Values estimated by a neural network for real and hypothetical materials (not first-principles results)

We ran ML-r2SCAN+rVV10 with HSE06 band edges on a Mg<sub>3</sub>Sb<sub>2</sub> (0001)/Al<sub>2</sub>TiO<sub>5</sub> (010) stack and found that its valence band offset ΔE<sub>v</sub> (positive if lower in the substrate) is 4.29 eV. When a NiO (100)/Li<sub>2</sub>ZrF<sub>6</sub> (20-21) stack is calculated with ML-r2SCAN+rVV10 with HSE06 band edges, the valence band offset ΔE<sub>v</sub> (positive if lower in the substrate) is 5.37 eV. We ran ML-r2SCAN+rVV10 with HSE06 band edges on R-3m RbTmO2(0001) on Pm-3m BaSnO3(100) (remark: 4f levels left out) and found that its valence band offset ΔE<sub>v</sub> (positive if lower in the substrate) is 1.95 eV. We ran ML-r2SCAN+rVV10 with HSE06 band edges on a K<sub>3</sub>Sb (0001)/SnO<sub>2</sub> (110) stack and found that its valence band offset ΔE<sub>v</sub> (positive if lower in the substrate) is 3.24 eV. When a Ca<sub>4</sub>As<sub>2</sub>O (101)/BiAlO<sub>3</sub> (11-20) stack is calculated with ML-r2SCAN+rVV10 with HSE06 band edges, the valence band offset ΔE<sub>v</sub> (positive if lower in the substrate) is 2.49 eV. When an AlInAs<sub>2</sub> (112) [zincblende (110)]/hexagonal BN (0001) stack is calculated with ML-r2SCAN+rVV10 with HSE06 band edges, the valence band offset ΔE<sub>v</sub> (positive if lower in the substrate) is 1.49 eV. When an YOF (01-12)/HfSiO<sub>4</sub> (101) stack is calculated with ML-r2SCAN+rVV10 with HSE06 band edges, the valence band offset ΔE<sub>v</sub> (positive if lower in the substrate) is -0.43 eV. When a PbSe (110)/rhombohedral InSe (0001) stack is calculated with ML-r2SCAN+rVV10 with HSE06 band edges, the valence band offset ΔE<sub>v</sub> (positive if lower in the substrate) is 1.01 eV.